Within ML-r2SCAN+rVV10, R-3 NiTiO3(0001) on R-3m SnSb2Te4(0001), fit 2 (remark: this method failed a lab check) is found to have a separation work of 0.49 J/m2.
KPrMgCdS4 in P3m1 was studied in ML-HSE06 (remark: 4f levels left out), where its estimated energy band gap equals 2.88 eV.
Within ML-HSE06, Ge on Ga's site in GaAs in F-43m (remark: further charges may be stable) is found to have a transition level ε(+1/0) measured from the VBM of 1.36 eV.
Within ML-r2SCAN+rVV10, the (110) surface of Rh2ZnTe in Fm-3m is found to have a γ_surf of 0.69 J/m2.